# Properties predicted by machine learning for known or invented materials

Calculations on the Va_Ca^{0} defect in orthorhombic CaRhGe3 (Cmmm) (Ca-rich) with ML-r²SCAN yield an E_f of 3.43 eV.

With ML-r2SCAN+rVV10 with HSE06 band edges, we obtain for Pnma CoB(001) on Pnma LaRhO3(110) (remark: this method failed a lab check) a Schottky barrier Φn of 0.86 eV.

Calculations on Cl on S's site in CuPt2S4 (P2/m) with ML-r2SCAN with HSE06 band edges (remark: further charges may be stable) yield a trap level Et − Ev (+1/0) of 0.85 eV.

With ML-HSE, we obtain for monoclinic Ge6H11NO3S (C2) a predicted bandgap of 3.92 eV.

With ML-r²SCAN, we obtain for a (20-23) slab of hexagonal AgBiS2 (silver bismuth sulphide) (P6_3mc) (from the bulk band edges) a VBM depth below vacuum of 5.22 eV.

With ML-HSE, we obtain for the Va_Bi defect in monoclinic CaBi2ZrS6 (P2_1/m) (remark: further charges may be stable) a trap level Et − Ev (0/-1) of 0.48 eV.

Calculations on AgCuCl4 (C2/c) with ML-HSE yield a predicted bandgap of 0.98 eV.

With ML-r²SCAN, we obtain for a dilute In impurity in hexagonal Ti (titanium) (P6_3/mmc) a solution enthalpy referenced to the pure solute element of -0.63 eV.

Calculations on the In0.3125Ga0.6875As0.875P0.125/In0.75Al0.25As0.75P0.25 heterojunction on a (001) InP substrate with ML-HSE06+SOC (remark: this method failed a lab check) yield a valence band discontinuity ΔEv (positive if higher in In0.3125Ga0.6875As0.875P0.125) of 0.24 eV.

Calculations on triclinic Ta2TiCo5SiO14 (P-1) with ML-r2SCAN+U yield a B0 of 170 GPa.

Calculations on Li migration by the vacancy mechanism in CsKLi3GaO4 (P63mc) (charge: 2, path: the easiest) with ML-HSE06 on a learned potential's paths yield a migration barrier Em of 0.69 eV.

Calculations on Ti3Ga2B4 (P-6m2) with ML-r²SCAN yield a predicted bandgap of 0.00 eV.